A fitted model's guesses for materials that may not exist (not first-principles results)

We ran ML-r2SCAN+rVV10 with HSE06 band edges on the rhombohedral SrSn2As2(0001)/orthorhombic bismuth indate (100) interface (remark: this method failed a lab check) and found that its electron barrier is 1.09 eV.

We ran ML-r2SCAN+rVV10 with HSE06 band edges on the hexagonal hafnium(10-10)/silica(001) [P4_32_12] interface (remark: this method failed a lab check) and found that its electron barrier is 2.64 eV.

When Fm-3m Ag(111) on P-3m1 Li2CeN2(0001) is calculated with ML-r2SCAN+rVV10 with HSE06 band edges (remark: this method failed a lab check), the electron barrier is 1.61 eV.

We ran ML-r2SCAN+rVV10 with HSE06 band edges on the tetragonal dizirconium silicide (101)/α-CdP2(100) interface, lattice match 2 (remark: this method failed a lab check) and found that its electron barrier is 0.94 eV.

We ran ML-r2SCAN+rVV10 with HSE06 band edges on the orthorhombic chromium monoboride (010)/cubic scandium oxide (110) interface (remark: this method failed a lab check) and found that its electron barrier is 1.74 eV.

We ran ML-r2SCAN+rVV10 with HSE06 band edges on the monoclinic Pt6Si5(001)/rhombohedral indium fluoride (10-14) interface, lattice match 2 (remark: this method failed a lab check) and found that its electron barrier is 1.14 eV.

We ran ML-r2SCAN+rVV10 with HSE06 band edges on the cubic Cu3Au(100)/tetragonal BST50(110) [perovskite (100)] interface (remark: this method failed a lab check) and found that its electron barrier is 0.15 eV.

When the tetragonal TaMoN(001)/hexagonal molybdenum diselenide (0001) interface is calculated with ML-r2SCAN+rVV10 with HSE06 band edges (remark: this method failed a lab check), the electron barrier is 0.31 eV.

When Pm-3m LaSn3(110) on R-3 MgPdF6(01-12) is calculated with ML-r2SCAN+rVV10 with HSE06 band edges (remark: this method failed a lab check), the electron barrier is 0.76 eV.

When P63/mmc PdTe(10-10) on P63mc CdSe(11-20) is calculated with ML-r2SCAN+rVV10 with HSE06 band edges (remark: this method failed a lab check), the electron barrier is 0.40 eV.

When the cubic TiRu(100)/tetragonal tin dioxide (100) interface, lattice match 2 is calculated with ML-r2SCAN+rVV10 with HSE06 band edges (remark: this method failed a lab check), the electron barrier is -0.59 eV.

When the hexagonal rhenium(10-10)/tetragonal strontium hydride chloride (001) interface is calculated with ML-r2SCAN+rVV10 with HSE06 band edges (remark: this method failed a lab check), the electron barrier is 1.85 eV.

We ran ML-r2SCAN+rVV10 with HSE06 band edges on the antifluorite diiridium phosphide (110)/tetragonal zinc cyanamide (110) interface (remark: this method failed a lab check) and found that its electron barrier is 2.96 eV.

When the monoclinic Ta2Te3(20-1)/tetragonal Ba2OTe(001) interface is calculated with ML-r2SCAN+rVV10 with HSE06 band edges (remark: this method failed a lab check), the electron barrier is 2.19 eV.

When the hexagonal PtSn(10-10)/monoclinic lanthanum disilicate (011) interface is calculated with ML-r2SCAN+rVV10 with HSE06 band edges (remark: this method failed a lab check), the electron barrier is 3.88 eV.

When the β-W(110)/hexagonal tungsten diselenide (0001) interface is calculated with ML-r2SCAN+rVV10 with HSE06 band edges (remark: this method failed a lab check), the electron barrier is 0.58 eV.

When the orthorhombic ruthenium diboride (110)/perovskite yttrium scandate (100) interface is calculated with ML-r2SCAN+rVV10 with HSE06 band edges (remark: this method failed a lab check), the electron barrier is 2.51 eV.

When the hexagonal palladium silicide (10-10)/antifluorite potassium telluride (111) interface is calculated with ML-r2SCAN+rVV10 with HSE06 band edges (remark: this method failed a lab check), the electron barrier is 0.87 eV.

When Fm-3m YSe(100) on P63/mmc K3As(0001) is calculated with ML-r2SCAN+rVV10 with HSE06 band edges (remark: this method failed a lab check), the electron barrier is -0.13 eV.

We ran ML-r2SCAN+rVV10 with HSE06 band edges on the tetragonal titanium aluminide (101)/hexagonal aluminum nitride (11-20) interface, lattice match 2 (remark: this method failed a lab check) and found that its electron barrier is 2.51 eV.

We ran ML-r2SCAN+rVV10 with HSE06 band edges on the hexagonal vanadium diboride (10-12)/cubic hafnium oxide (110) interface (remark: this method failed a lab check) and found that its electron barrier is 1.66 eV.

We ran ML-r2SCAN+rVV10 with HSE06 band edges on Pnma Co2Si(001) on R-3m KPrS2(10-14), fit 2 (remark: this method failed a lab check; 4f levels left out) and found that its electron barrier is 0.85 eV.

We ran ML-r2SCAN+rVV10 with HSE06 band edges on Pm-3m ScPt(110) on F-43m BN(110) (remark: this method failed a lab check) and found that its electron barrier is 2.89 eV.

When the C15 YRh2(100)/rhombohedral potassium lutetium sulfide (0001) interface is calculated with ML-r2SCAN+rVV10 with HSE06 band edges (remark: this method failed a lab check), the electron barrier is 1.77 eV.

When Pm-3m RuAl(100) on P4/nmm WO3(001) is calculated with ML-r2SCAN+rVV10 with HSE06 band edges (remark: this method failed a lab check), the electron barrier is -0.69 eV.

We ran ML-r2SCAN+rVV10 with HSE06 band edges on the cubic zirconium carbide (100)/monoclinic V2Se9(110) interface (remark: this method failed a lab check) and found that its electron barrier is 0.84 eV.

When the tantalum nitride (11-20) [P-6m2]/hexagonal calcium monophosphide (10-10) interface is calculated with ML-r2SCAN+rVV10 with HSE06 band edges (remark: this method failed a lab check), the electron barrier is 0.35 eV.

When Fm-3m HfN(100) on P2/c GdTaO4(11-1), fit 4 is calculated with ML-r2SCAN+rVV10 with HSE06 band edges (remark: this method failed a lab check; 4f levels left out), the electron barrier is 0.71 eV.

When R-3m As(0001) on Fm-3m CdF2(111) is calculated with ML-r2SCAN+rVV10 with HSE06 band edges (remark: this method failed a lab check), the electron barrier is 0.64 eV.

We ran ML-r2SCAN+rVV10 with HSE06 band edges on Pm-3m PrCd(110) on Fm-3m GeTe(100) (remark: this method failed a lab check; 4f levels left out) and found that its electron barrier is 0.26 eV.

We ran ML-r2SCAN+rVV10 with HSE06 band edges on the hexagonal cobalt(10-10)/rock-salt magnesium oxide (100) interface (remark: this method failed a lab check) and found that its electron barrier is 3.41 eV.

When Fm-3m LaMg3(100) on P-43n Ag3PO4(100) is calculated with ML-r2SCAN+rVV10 with HSE06 band edges (remark: this method failed a lab check), the electron barrier is 0.05 eV.